{"compound": "SbZr/Al₂O₃", "method": "ML-DFT-r2SCAN", "remark": "a learned potential made the glass", "unrelaxed work of separation [J/m²]": 0.9}
{"compound": "Rb2Pd3Se4", "space_group": "Fddd", "system": "C on Se's site", "method": "ML-r²SCAN+rVV10 with HSE06 band edges", "remark": "further charges may be stable", "transition level above valence band (0/-1) [eV]": 1.3}
{"compound": "Cr₃Ge/c-BN(001) contact", "method": "ML-r²SCAN with HSE06 band edges", "remark": "this method failed a lab check", "electron barrier [eV]": 3.3}
{"compound": "CdSbP", "space_group": "P3m1", "method": "ML-r²SCAN+rVV10", "shear modulus [GPa]": 23}